crystal; symmetry; case; method; energy of formation [eV]
hexagonal Ti2PdAl3; P6_3/mmc, hexagonal; neutral vacancy on the titanium sublattice (V_Ti), Ti-rich; ML-r2SCAN; 2.55
hexagonal RhInS2; P6_3/mmc, hexagonal; neutral vacancy on the sulfur sublattice (V_S), S-rich; ML-r2SCAN+rVV10; 2.34
rhombohedral NpSb3Te3; R-3m, rhombohedral; neutral vacancy on the tellurium sublattice (V_Te), Te-rich; ML-r2SCAN+D4; 1.90
UTaC2; R-3m; neutral C vacancy, C-rich; ML-r2SCAN; 1.91